Surrogate-model predictions

{"formula": "wurtzite ZnO", "sg": "P63mc", "case": "In on Zn's site next to Re on Zn's site", "xc": "ML-estimated HSE06", "remark": "shallow levels aren't counted", "+4/+3 level, VBM-referenced [eV]": 0.7}
{"formula": "monoclinic HfO2", "case": "La on Hf's site next to Se on O's site", "xc": "estimated HSE06", "remark": "shallow levels aren't counted", "transition level above valence band (+7/+5) [eV]": 0.28}